Estimated by a model fitted to DFT

Compound; Space group; System; Theory; Result
silicon; -; Ni_i-O_i pair; surrogate HSE06; binding energy (attraction positive) for Ni_i(0) + O_i(0) → Ni_i–O_i(0) 0.36 eV
4H-SiC; P63mc; Nb at a C site next to P on the Si site; ML-estimated HSE06; charge-neutral pair binding energy 1.69 eV
wurtzite AlN; -; nearest-neighbor pair of substitutional W on the Al sublattice and a Ga_Al substitution; ML-estimated HSE06; complex binding energy, Ga_Al(0) + W_Al(+2) → Ga_Al–W_Al(+2) -0.05 eV
tetragonal SrTiO3; -; Al on Sr's site next to Zr on Sr's site; ML-estimated HSE06; binding energy (positive if they attract) (Al_Sr(0) + Zr_Sr(+1) → Al_Sr–Zr_Sr(+1)) 0.06 eV